ZnBAsO in R3m was studied in ML-r2SCAN, where its hole mass (in the ab plane) equals 0.28 m_e.